# Values estimated by a neural network for materials that may not exist (not calculations)

ML-r2SCAN predicts that the (001) facet of ZrSc₂N₂ in Immm has a work function φ of 2.8 eV.

ML-PBEsol predicts that AlAg₆Mg in P6̄m2 has a compression modulus of 105 GPa.

ML-r2SCAN+rVV10 gives the TiTe₂–1L GeS interface a rigid work of separation of 0.3 J m-2.

ML-r2SCAN predicts that ScHfGe in P4/nmm has a ΔH_f of -0.7 eV per atom.

ML-r2SCAN+rVV10 predicts that 74P₂O₅-26Ga₂O₃ glass (mol%) (remark: a learned potential made the glass) has a mass density ρ_m of 2.8 g/cm^3.

ML-HSE06 + spin-orbit coupling gives In0.125Al0.875As0.6875Sb0.3125/Hg0.1875Mg0.8125S0.75Se0.25 on AlSb(110) (remark: this method failed a lab check) a valence band step from Hg₀.₁₈₇₅Mg₀.₈₁₂₅S₀.₇₅Se₀.₂₅ to In₀.₁₂₅Al₀.₈₇₅As₀.₆₈₇₅Sb₀.₃₁₂₅ of 1.5 eV.

ML-HSE06 gives indium molybdate in Pba2 an estimated E_gap of 5.3 eV.

ML-r2SCAN+rVV10 predicts that amorphous Al₀.₅₈Sr₀.₁₈Hf₀.₁₄La₀.₁O₁.₄₈ (remark: a learned potential made the glass) has a mass density ρ_m of 4.7 g/cm^3.